The following values are all machine-learning estimates of the named functional's results, rather than calculations or measurements. Some random noise has been added.

Note on the beryllium(0001)/rock salt-type potassium bromide (110) junction incorporating 11.6 chlorine atoms per square nanometre (remark: this method failed a lab check: a work of adhesion's change between two substrates): work of separation with estimated r²SCAN+rVV10 is 0.2 J m-2.
In this work, the binding energy (positive if they attract) (between neutral defects) for the complex formed by a substitutional palladium impurity and a substitutional aluminum impurity in germanium at the estimated HSE06 level is 0.3 eV.
Based on estimated r²SCAN, the interface segregation energy (referenced to the dopant inside the semiconductor, negative if the best interface site attracts it) for an interface between Ni3Ge and germanium(111) containing substitutional beryllium on the Ge site (remark: an idealized interface) is estimated at -0.5 eV.
We consider the interface between chromium(110) and sinoite-type disilicon dinitride oxide (110) containing zirconium at 4.0 atoms per nm² (remark: this method failed its lab check), for which the estimated r²SCAN+rVV10 relaxed interfacial work of separation is about 3.2 J m-2.
For indium occupying one Ge site at the boundary between germanium(110) and a film of niobium-germanium (remark: an idealized interface), we find the estimated r²SCAN dopant segregation energy to be about -0.9 eV.
In the estimated r²SCAN+rVV10 description of the titanium aluminide (101)/fluorite-type nickel disilicide (111) junction incorporating an amount of sulfur equivalent to 1/2 ML (remark: this method has passed no lab check, and failed one on pairs that react), the interfacial work of separation is 0.5 J m-2.
For one nitrogen atom in place of a host Ge atom at the plane of contact between aluminum and germanium(100) (remark: an idealized interface), the estimated r²SCAN solute segregation energy (energy with the dopant at its preferred interface site less that with it in the semiconductor) is -3.5 eV.
The Eb (neutral defects, > 0 is attractive) for a defect pair of hafnium in an interstitial position and silver on the gallium site (Hf_i–Ag_Ga) in beta-gallium oxide (C2/m, #12), according to estimated HSE06, is 6.56 eV.
